To the reader: each result here is what a machine-learned model estimates the named functional would give, not a calculation or measurement. Some random noise has been added.

Evaluating the segregation energy (minimum dopant energy over interface sites minus its energy within the semiconductor) for N at a site normally held by Si where Hf5Ge3 meets SiGe(001) (remark: an idealized interface) with surrogate r2SCAN gives -4.64 eV.
Surrogate r2SCAN interface segregation energy (referenced to the dopant inside the semiconductor, negative if the best interface site attracts it) for the C-on-Ge substitution at the interface that Ge(110) forms with Hf3Ge2 (U3Si2 type) (remark: an idealized interface): -1.7 eV.
The entry for Te occupying one Si site where CoSi2 meets Si(111) (remark: an idealized interface) records the surrogate r2SCAN segregation energy (negative when the best interface site is more stable than a site inside the semiconductor) as -1.28 eV.
For the segregation energy per dopant atom for an extra Hf atom between lattice sites in the interfacial region of amorphous Sc0.6La0.4O1.5/Si(001) (remark: an idealized interface; a learned potential made the glass), the surrogate r2SCAN value is -5.61 eV.
Using surrogate r2SCAN, we find that the segregation energy (negative when the best interface site is more stable than a site inside the semiconductor) for an interface between MoAl5 and Si(111) containing the O interstitial (remark: an idealized interface) is about -1.7 eV.
With surrogate r2SCAN, the bulk-to-interface segregation energy for an interface between PdSi and Si(110) containing Te at a site normally held by Si (remark: an idealized interface) is about -1.9 eV.
The segregation energy (final minus initial energy as the dopant leaves the semiconductor interior for the best interface site) for one Zr atom in an interstitial position at the interface between WSi2 (MoSi2 type) and Ge(001) (remark: an idealized interface), according to surrogate r2SCAN, is -3.46 eV.
We consider the Co_i defect at the interface of Si(111) with an overlayer of PdGe (remark: an idealized interface), for which the surrogate r2SCAN segregation energy per atom (most stable interface position minus a position inside the semiconductor) is -2.0 eV.
